Predictions of a model fitted to DFT for materials that may not exist (not first-principles results):

We ran ML-r2SCAN with HSE06's shift on melt-quenched amorphous Ga0.2Te0.34Se0.46 (remark: a learned potential made the glass; this method failed a lab check) and found that its estimated E_Tauc is 0.82 eV.

We ran ML-r2SCAN with hybrid band edges on GaN with an a-Al0.9N0.1O1.5 overlayer (remark: a learned potential made the glass; this method failed a lab check) and found that its conduction band offset (insulator relative to the semiconductor) is 2.61 eV.